BaGe<sub>3</sub>Pt<sub>6</sub>O<sub>24</sub> (P4<sub>2</sub>/mnm) | ML-r²SCAN, quasi-harmonic to first order | mean linear thermal expansion at 300 K by r2SCAN 5.6 10⁻⁶/K
GaCr<sub>2</sub>C (R3m) | ML-DFT (r2SCAN) | mean linear thermal expansion at 300 K 9.4 ppm/K
La2PtGe3 (P6/mmm) | ML-r²SCAN, quasi-harmonic to first order | mean linear thermal expansion at 300 K by r2SCAN 10.6 10⁻⁶/K
Ru<sub>2</sub>Ti<sub>3</sub>Se<sub>8</sub> (C2) | ML-r²SCAN+rVV10, quasi-harmonic to first order | mean linear thermal expansion at 300 K by r2SCAN 10.1 10⁻⁶/K
Al<sub>2</sub>RhRuCa (I-4m2) | ML-r²SCAN, quasi-harmonic to first order | mean linear thermal expansion at 300 K by r2SCAN 9.2 10⁻⁶/K
Ca<sub>3</sub>BaO<sub>4</sub> (Cmmm) | ML-DFT (r2SCAN) | mean linear thermal expansion at 300 K 14.0 ppm/K
SrCoGa2 (Cmcm) | ML-DFT (r2SCAN) | mean linear thermal expansion at 300 K 15.4 ppm/K
Rh<sub>5</sub>Sb (Cmmm) | ML-r²SCAN, quasi-harmonic to first order | mean linear thermal expansion at 300 K by r2SCAN 10.0 10⁻⁶/K